# Output of a DFT surrogate

When molybdenum in hexagonal close-packed cobalt at 700 K is calculated with ML-DFT-r2SCAN, the grain boundary segregation free energy is -0.25 eV.
We ran ML-DFT-r2SCAN on Ti dissolved in Au at 450 K and found that its grain boundary segregation free energy is -0.14 eV.